an ML model of a dielectric-dependent hybrid + SOC gives the interface of NaNbO$_{3}$ with LaScO$_{3}$, strained to LaAlO$_{3}$ (001) (remark: this method failed a lab check) a CBM of LaScO$_{3}$ relative to NaNbO$_{3}$ of 2.9 eV.
an ML model of a dielectric-dependent hybrid + SOC predicts that the interface of AgNbO$_{3}$ with YInO$_{3}$, strained to K$_{0.5}$Ag$_{0.5}$NbO$_{3}$ (001) (remark: this method failed a lab check) has a CBM of YInO$_{3}$ relative to AgNbO$_{3}$ of 2.0 eV.
an ML model of a dielectric-dependent hybrid + SOC predicts that the interface of LaLu$_{0.25}$Al$_{0.75}$O$_{3}$ with Ba$_{0.5}$Pb$_{0.5}$Zr$_{0.5}$Sn$_{0.5}$O$_{3}$, strained to BaZr$_{0.5}$Sn$_{0.5}$O$_{3}$ (001) (remark: this method failed a lab check) has a CBM of Ba$_{0.5}$Pb$_{0.5}$Zr$_{0.5}$Sn$_{0.5}$O$_{3}$ relative to LaAl$_{0.75}$Lu$_{0.25}$O$_{3}$ of -1.2 eV.
an ML model of a dielectric-dependent hybrid + SOC predicts that the interface of Ag$_{0.5}$K$_{0.5}$TaO$_{3}$ with YInO$_{3}$, strained to Ba$_{0.5}$Pb$_{0.5}$SnO$_{3}$ (001) (remark: this method failed a lab check) has a CBM of YInO$_{3}$ relative to K$_{0.5}$Ag$_{0.5}$TaO$_{3}$ of 1.0 eV.